Ba0.5Pb0.5SnO3/Ca0.5Pb0.5SnO3 interface, pseudomorphic on KTaO3(001)
functional: an ML model of a dielectric-dependent hybrid with spin–orbit coupling
remark: this method failed a lab check
conduction band step from Ba0.5Pb0.5SnO3 to Ca0.5Pb0.5SnO3: 0.8 eV

Sr0.5Ca0.5TiO3/PbSn0.75Ti0.25O3 interface, pseudomorphic on KNbO3(001)
functional: an ML model of a dielectric-dependent hybrid with spin–orbit coupling
remark: this method failed a lab check
conduction band step from Sr0.5Ca0.5TiO3 to PbSn0.75Ti0.25O3: 0.3 eV